{"formula": "trigonal CrGa4MoSe6S6", "sg": "P3", "xc": "ML-HSE", "estimated band gap E_g [eV]": 0.6}
{"formula": "orthorhombic LiSnTe2", "sg": "P21212", "xc": "ML-HSE", "estimated band gap E_g [eV]": 0.7}
{"formula": "orthorhombic CaBiZnO2(PO4)", "sg": "Pnma", "xc": "ML-HSE", "estimated band gap E_g [eV]": 4.8}
{"formula": "Rb2(SH)F", "sg": "P-1", "xc": "ML-HSE", "estimated band gap E_g [eV]": 4.5}
{"formula": "YNb2SbO8", "sg": "P21", "xc": "ML-HSE", "estimated band gap E_g [eV]": 3.9}
{"formula": "Sn2AlSbS5", "sg": "Cmc21", "xc": "ML-HSE", "estimated band gap E_g [eV]": 1.7}
{"formula": "RbCuAl(PO4)2", "sg": "P21/c", "xc": "ML-HSE", "estimated band gap E_g [eV]": 4.3}
{"formula": "rhombohedral CaNd3CdSb3O14", "sg": "R-3m", "xc": "ML-HSE", "remark": "4f levels left out", "estimated band gap E_g [eV]": 4.0}
{"formula": "Ca3FeO4", "sg": "Cm", "xc": "ML-HSE", "estimated band gap E_g [eV]": 2.9}
{"formula": "rhombohedral LaAlAsSb", "sg": "R3m", "xc": "ML-evGW0", "estimated band gap E_g [eV]": 0.8}
{"formula": "monoclinic C4H6ZnN6O3", "sg": "P21/c", "xc": "ML-HSE", "estimated band gap E_g [eV]": 5.8}
{"formula": "triclinic Zn3Hg11S13", "sg": "P1", "xc": "ML-HSE", "estimated band gap E_g [eV]": 0.9}